Surrogate-model predictions for known or invented materials.

TlPt2As2 (I4/mmm, No. 139) by ML-r²SCAN -> rigidity modulus 19 GPa
RbCaBrCl4 (Pnma) by ML-HSEsol (remark: without LO-TO splitting) -> highest Γ-point phonon frequency 306 1/cm
MoSeS (P-6m2, No. 187), tantalum on the molybdenum site, in the growth limit that most favours this defect by ML-r2SCAN+rVV10 with HSE06 band edges (remark: further charges may be stable) -> energy of defect formation with the Fermi level at the gap centre -0.3 eV
K2NaZnSnO7 (I-4) by ML-r²SCAN -> effective mass of a hole (m*h) 11 m_0
As2S3 (P-1, No. 2), interstitial hydrogen atom by ML-r2SCAN+rVV10 with HSE06 band edges (remark: further charges may be stable) -> trap level Et − Ev (−1/0) 1.5 eV
Pd3Cu3TiMg2 (R3, No. 146) by ML-r²SCAN -> plasma energy 3.5 eV
PdBa2(2 0 1) surface (Pnma, No. 62) by ML-r²SCAN -> E_vac − EF 2.3 eV
Pt(001) on top of CrB-structured NbB(010) by ML-r2SCAN+rVV10 (remark: this method failed a lab check) -> work of separation 5.5 J/m^2
a-S0.59Sb0.41 by ML-r2SCAN+rVV10 (remark: a learned potential made the glass) -> modulus of elasticity 19 GPa
DyHfSb (I4/mmm) by ML-r2SCAN+rVV10 -> bulk modulus 91 GPa
amorphous Hf88Ba12 oxide by ML-r2SCAN+rVV10 (remark: a learned potential made the glass) -> modulus of elasticity 125 GPa
AlP(110) grown on Mg(0001) by ML-r2SCAN+rVV10 (remark: this method failed a lab check) -> work of separation 1.1 J/m^2
ordered Mg0.5Zn0.5Se (I-42d, No. 122), nickel on the magnesium site by ML-r2SCAN+rVV10 with HSE06 band edges (remark: further charges may be stable) -> trap level Et − Ev (−1/0) 2.3 eV
Pr4Ge2PdSi (R-3m) by ML-r²SCAN -> rigidity modulus 30 GPa
MgBaO2(1 0 1) surface (Pnma, No. 62) by ML-r²SCAN -> valence band maximum below the vacuum level 3.4 eV
Ag2ErTbSe4 (Cmm2, No. 35), zirconium on the erbium site by ML-r2SCAN with HSE06 band edges (remark: further charges may be stable; 4f levels left out) -> trap level Et − Ev (0/+1) 1.2 eV